Surrogate-model predictions

## ZnCr<sub>2</sub>O<sub>4</sub> (110)/LaRhO<sub>3</sub> (001) stack
estimated r2SCAN+rVV10 results
work per unit area to separate the interface into two free surfaces: 2.89 J m-2

## Ag<sub>2</sub>ZnSnS<sub>4</sub> (001)/AlInP<sub>2</sub> (112) [zincblende (110)] stack
estimated r2SCAN+rVV10 results
work per unit area to separate the interface into two free surfaces: 0.55 J m-2

## Mg (10-10)/CsICl<sub>2</sub> (11-20) stack
estimated r2SCAN+rVV10 results
remark: this method failed a lab check: work of separation
work per unit area to separate the interface into two free surfaces: 1.33 J m-2

## Ni<sub>2</sub>Ge (100)/NbAs (103) stack
estimated r2SCAN+rVV10 results
work per unit area to separate the interface into two free surfaces: 2.26 J m-2

## PtSi (111) with a Mg (0001) overlayer
estimated r2SCAN+rVV10 results
remark: this method has passed no lab check, and failed one on pairs that react
reversible work per unit area to separate the interface into two free surfaces: 2.17 J m-2

## CaAg (111)/CuRhO<sub>2</sub> (10-11) stack
estimated r2SCAN+rVV10 results
remark: this method failed a lab check: work of separation
work per unit area to separate the interface into two free surfaces: 3.13 J m-2

## Fm-3m Ag(110) on Fd-3m LaRh2(110)
estimated r2SCAN+rVV10 results
work per unit area to separate the interface into two free surfaces: 2.28 J m-2

## Zr<sub>3</sub>AlN (001)/MgI<sub>2</sub> (01-11) stack
estimated r2SCAN+rVV10 results
remark: this method failed a lab check: work of separation
work per unit area to separate the interface into two free surfaces: 0.94 J m-2

## Pa (101)/Nb<sub>5</sub>Ge<sub>3</sub> (101) stack
estimated r2SCAN+rVV10 results
work per unit area to separate the interface into two free surfaces: 3.71 J m-2

## ZrSiS (001)/KCl (100) stack
estimated r2SCAN+rVV10 results
remark: this method failed a lab check: work of separation
work per unit area to separate the interface into two free surfaces: 0.22 J m-2

## LuMg (100)/Al (111) stack
estimated r2SCAN+rVV10 results
work per unit area to separate the interface into two free surfaces: 2.59 J m-2

## Fd-3m Gd2Ti2O7(110) on Fm-3m Cs2TeCl6(110)
estimated r2SCAN+rVV10 results
work per unit area to separate the interface into two free surfaces: 0.48 J m-2

## Fe (110)/Pd<sub>2</sub>B (101) stack
estimated r2SCAN+rVV10 results
work per unit area to separate the interface into two free surfaces: 4.19 J m-2

## Li (111)/LaNi<sub>2</sub> (111) stack
estimated r2SCAN+rVV10 results
work per unit area to separate the interface into two free surfaces: 1.66 J m-2

## Pnma PdSi(111) on P42/mnm SnO2(100)
estimated r2SCAN+rVV10 results
remark: this method failed a lab check: work of separation
work per unit area to separate the interface into two free surfaces: 1.9 J m-2

## WSe<sub>2</sub> (0001)/LaBO<sub>3</sub> (011) stack
estimated r2SCAN+rVV10 results
work per unit area to separate the interface into two free surfaces: 0.41 J m-2

## Mo (110)/MoGe<sub>2</sub> (101) stack
estimated r2SCAN+rVV10 results
work per unit area to separate the interface into two free surfaces: 3.94 J m-2

## TaO<sub>2</sub> (110)/KErS<sub>2</sub> (0001) stack
estimated r2SCAN+rVV10 results
remark: this method failed a lab check: work of separation
work per unit area to separate the interface into two free surfaces: 0.32 J m-2

## I-43d Y2C3(100) on F-43m CdS(100)
estimated r2SCAN+rVV10 results
remark: this method failed a lab check: work of separation
work per unit area to separate the interface into two free surfaces: 2.21 J m-2

## NiGe (001)/TiO (201) stack
estimated r2SCAN+rVV10 results
work per unit area to separate the interface into two free surfaces: 2.57 J m-2

## Pt<sub>2</sub>B (0001)/SrCuAs (0001) stack
estimated r2SCAN+rVV10 results
remark: this method failed a lab check: work of separation
work per unit area to separate the interface into two free surfaces: 1.63 J m-2

## PdCoO<sub>2</sub> (01-12)/Mo<sub>2</sub>GaC (10-12) stack
estimated r2SCAN+rVV10 results
work per unit area to separate the interface into two free surfaces: 2.29 J m-2

## R-3 Mo3Te4(01-12) on I-42d SiO2(001)
estimated r2SCAN+rVV10 results
remark: this method failed a lab check: work of separation
work per unit area to separate the interface into two free surfaces: 0.67 J m-2

## R-3c NdAlO3(10-14) on I4/mmm Ba2ZrO4(110)
estimated r2SCAN+rVV10 results
work per unit area to separate the interface into two free surfaces: 1.87 J m-2

## ThNi<sub>2</sub> (0001)/BaGeO<sub>3</sub> (001) stack
estimated r2SCAN+rVV10 results
remark: this method failed a lab check: work of separation
work per unit area to separate the interface into two free surfaces: 0.94 J m-2

## InAs (100)/MgSe (100) stack
estimated r2SCAN+rVV10 results
work per unit area to separate the interface into two free surfaces: 0.42 J m-2

## PmPo (100)/Ag (100) stack
estimated r2SCAN+rVV10 results
work per unit area to separate the interface into two free surfaces: 1.44 J m-2

## CoSi (100)/SrPd<sub>5</sub> (10-10) stack
estimated r2SCAN+rVV10 results
work per unit area to separate the interface into two free surfaces: 3.53 J m-2

## CuPN<sub>2</sub> (101)/FeGa<sub>3</sub> (001) stack
estimated r2SCAN+rVV10 results
work per unit area to separate the interface into two free surfaces: 2.46 J m-2

## Nb<sub>2</sub>Se (001)/GaGeTe (0001) stack
estimated r2SCAN+rVV10 results
remark: this method failed a lab check: work of separation
work per unit area to separate the interface into two free surfaces: 0.43 J m-2

## Pt<sub>2</sub>Si (101)/YGe (010) stack
estimated r2SCAN+rVV10 results
work per unit area to separate the interface into two free surfaces: 2.63 J m-2

## Pnnm FeP2(010) on Aea2 Si2CN4(100)
estimated r2SCAN+rVV10 results
work per unit area to separate the interface into two free surfaces: 1.28 J m-2